These calculated values have been blurred a little, so none is exact

h-BN (P63/mmc), Be on B's site next to a vacancy of N by approximate HSE06 → transition level (2+/0) above E_v -0.3 eV
monoclinic ZrO2 (P2_1/c), (Si_Zr–C_O) defect complex by approximate HSE06 → transition level (2+/2-) above E_v 3.29 eV
hafnium zirconium oxide (HfZrO4) (Pc), (Sc_Hf–F_O) defect complex, chemically ordered alloy by approximate HSE06 → acceptor level (0/-) above E_v 5.57 eV
monoclinic HfO2 (P21/c), S on O's site next to W on Hf's site by approximate HSE06 (remark: a level of S_O–W_Hf may be missing) → donor level (+/0) above E_v 3.41 eV
α-quartz SiO2 (P3221), C on Si's site next to interstitial O by approximate HSE06 → donor level (+/0) above E_v 2.29 eV
4H-SiC (P6_3mc), (N_C–F_C) defect complex by approximate HSE06 → transition level (2+/0) above E_v 1.94 eV
alpha-Al2O3, (V_O–F_O) defect complex by approximate HSE06 → donor level (+/0) above E_v 6.27 eV